# Surrogate-model predictions for materials that may not exist (not simulated directly)

Q: What does ML-DFT (r2SCAN) give for non-crystalline (Ta2O5)0.472(Al2O3)0.415(HfO2)0.113 (remark: a learned potential made the glass)?
A: The static dielectric constant is 13.1.

Q: What does ML-RPBE give for the (01-18) surface plane of MgSb4Sc5Y4Zn2 (R-3m)?
A: The adsorption energy of H by RPBE is -0.91 eV.